| compound | method | remark | hole Schottky barrier [eV] |
|---|---|---|---|
| ZrSi2 (010) on a BaSe (100) substrate | ML-r2SCAN+rVV10 with HSE06 band edges | this method failed a lab check | 2.3 |
| In (001) on a GaSb (100) substrate | ML-r2SCAN+rVV10 with HSE06 band edges | this method failed a lab check | 0.0 |
| Cmcm ScSi(010) on Fm-3m PbS(100) | ML-r2SCAN+rVV10 with HSE06 band edges | this method failed a lab check | 0.8 |
| Ti2AlC (0001) on a trigonal GeO2 (10-10) substrate | ML-r2SCAN+rVV10 with HSE06 band edges | this method failed a lab check | 5.1 |
| Ti (0001) on a rhombohedral MoS2 (0001) substrate | ML-r2SCAN+rVV10 with HSE06 band edges | this method failed a lab check | 0.7 |
| HfRu (100) on a hexagonal Si3N4 (10-10) substrate | ML-r2SCAN+rVV10 with HSE06 band edges | this method failed a lab check | 2.5 |
| MgAu (100) on a Ge2Sb2Te5 (0001) substrate | ML-r2SCAN+rVV10 with HSE06 band edges | this method failed a lab check | 0.4 |
| Fe3Si (110) on a BiInO3 (100) substrate | ML-r2SCAN+rVV10 with HSE06 band edges | this method failed a lab check | 2.2 |
| P63/mmc Ti2GaN(10-10) on F-43m LiAlGe(110) | ML-r2SCAN+rVV10 with HSE06 band edges | this method failed a lab check | 0.0 |
| P63/mmc PtSn(10-10) on Fm-3m CsF(100) | ML-r2SCAN+rVV10 with HSE06 band edges | this method failed a lab check | 4.6 |
| AuSn4 (010) on a Bi2O2Se (101) substrate | ML-r2SCAN+rVV10 with HSE06 band edges | this method failed a lab check | 1.4 |
| Pb (110) on a CaCl2 (010) substrate | ML-r2SCAN+rVV10 with HSE06 band edges | this method failed a lab check | 4.4 |